Source of all values: a machine-learned model estimating the named method's output, not calculations or measurements. Some random noise has been added.

Note on Ag(111) on calcium hexaboride-type YB6(111) with 6.9 atoms/nm² of O between them (remark: this method has passed no lab check, and failed one on pairs that react): relaxed work of separation (cost per unit area of detaching the film, with the impurity on the more favourable face) with surrogate r2SCAN+rVV10 is 0.2 J/m².
Method: surrogate r2SCAN+rVV10; property: relaxed separation energy per unit area; structure: Co(0001) on Ta2O5(100) (B-type pentoxide structure) with 0.73 ML of C trapped beneath the film (remark: this method failed a lab check: a work of adhesion's change between two substrates); value: about 0.6 J/m2.
Within the surrogate r2SCAN+rVV10 approximation, the relaxed film-substrate work of separation for Ag(111) on B-ended aluminium diboride-type TiB2(0001) with 3.6e14 O atoms per square centimetre between them (remark: this method has passed no lab check, and failed one on pairs that react) takes the value 2.23 J/m2.
Surrogate r2SCAN+rVV10 predicts the relaxed adhesion energy (work per area to split the interface, minimized over which surface keeps the impurity) for a film of Mo(110) on Co-ended CoSi(111) (FeSi structure) with F impurities at 6.0e14 cm⁻² at the interface (remark: this method has passed no lab check, and failed one on pairs that react) to be about 1.8 J/m2.
Surrogate r2SCAN+rVV10 separation energy per unit area (after relaxation, impurity kept on the side that minimizes the energy) for a layer of Sr(001) on a substrate of YSi(010) (CrB structure) with 1.3e15 atoms/cm² of S sandwiched between them (remark: this method has passed no lab check, and failed one on pairs that react): 0.2 J/m2.
The surrogate r2SCAN result for the separation energy per unit area (after relaxation, impurity kept on the side that minimizes the energy) of scheelite-type CaMoO4(112) coated with Ag(111), with 1/4 ML of O at the boundary (remark: not checked against measurements) is 0.7 J/m2.
[surrogate r2SCAN] The work of adhesion (energy per area to part the interface into relaxed surfaces, leaving the impurity where the energy is lower) for Cr(110) in contact with anti-CdI2-type Ta2C(01-12) across an interface containing 5.9e14 atoms/cm² of S (remark: not checked against measurements) is 1.9 J/m².
Density functional theory with surrogate r2SCAN puts the relaxed work of adhesion for baddeleyite-type HfO2(111) coated with Co(0001), with 14.4 atoms/nm² of F at the boundary (remark: not checked against measurements) at 0.5 J/m².
The work of separation (relaxed separated slabs minus the joined interface, per unit area, with the impurity on its preferred side) for the Al3Sc(111)/TiSi2(001) (C49 structure) interface with S at 1/3 monolayer coverage (remark: this method has passed no lab check, and failed one on pairs that react), according to surrogate r2SCAN+rVV10, is about 1.0 J/m².
